{"formula": "MgAl2GeN4 (110)", "sg": "I-42m", "xc": "ML-r²SCAN", "ionisation energy [eV]": 5.5}
{"formula": "V21Sn5Sb21Te32", "sg": "Pma2", "xc": "ML-r2SCAN+rVV10", "B0 [GPa]": 58}
{"formula": "β-Al1.5In0.25Ga0.25O3–β-AlGaO3 heterointerface (substrate: β-Ga2O3(−201))", "xc": "an ML model of a dielectric-dependent hybrid+SOC", "remark": "this method failed a lab check", "conduction band offset of β-AlGaO3 with respect to β-Al1.5In0.25Ga0.25O3 [eV]": -0.2}
{"formula": "MgSr7O8", "sg": "Cm", "xc": "ML-r²SCAN", "optical dielectric constant": 3.4}
{"formula": "AgLaSe2", "sg": "I-42d", "case": "silver–lanthanum anti-site defect pair, charge: 0", "xc": "ML-r2SCAN+rVV10", "close anti-site pair energy [eV]": 1.6}
{"formula": "a-Se0.59Sb0.2As0.12Si0.09", "xc": "an ML model of a learned potential", "density ρ [g/cm3]": 4.4}
{"formula": "amorphous silicon magnesium oxynitride (Mg/(Si+Mg) = 0.27, N/(N+O) = 0.32)", "xc": "ML-r²SCAN", "remark": "a learned potential made the glass", "estimated E_gap (incl. tail states) [eV]": 3.5}
{"formula": "LaScO3–Sr0.5Ca0.5Sn0.25Ti0.75O3 heterointerface (substrate: Ba0.5Sr0.5ZrO3(001))", "xc": "an ML model of a dielectric-dependent hybrid+SOC", "remark": "this method failed a lab check", "valence band offset of LaScO3 with respect to Sr0.5Ca0.5Sn0.25Ti0.75O3 [eV]": -0.1}
{"formula": "SrCd4BPt2Rh", "sg": "P4/nmm", "xc": "ML-r²SCAN", "shear modulus of elasticity [GPa]": 34}
{"formula": "orthorhombic LaInO3(100)/c-BN(110) heterointerface", "xc": "ML-r2SCAN+rVV10 with HSE06 band edges", "valence band offset of LaInO3 with respect to BN [eV]": -1.3}
{"formula": "Sb(01-12)/single-layer WSi2N4 contact", "xc": "ML-r2SCAN+rVV10", "unrelaxed work of separation W_sep [J/m²]": 0.3}
{"formula": "AlCuAs6Ru3S20", "sg": "Cm", "case": "temperature: 300", "xc": "ML-r2SCAN+rVV10", "κL (avg., isotopically pure, 300 K, r2SCAN-BTE) [W m⁻¹ K⁻¹]": 2.9}
{"formula": "CsBiCr2O8", "sg": "P-3m1", "xc": "ML-r²SCAN", "electron effective mass [m_0]": 2.4}
{"formula": "Rb4HfSe4", "sg": "P42/nmc", "case": "neutral Se vacancy, Se-rich", "xc": "ML-r²SCAN", "defect formation energy [eV]": 4.5}
{"formula": "BaSrB16C4N12", "sg": "P21", "case": "(100) surface", "xc": "ML-r²SCAN", "ionisation energy [eV]": 2.0}
{"formula": "Y2ZnGeO6", "sg": "Ibca", "case": "hafnium incorporated on the yttrium sublattice (HfY)", "xc": "ML-DD-RSH-CAM", "remark": "further charges may be stable", "transition level ε(+/0) measured from the VBM [eV]": 5.9}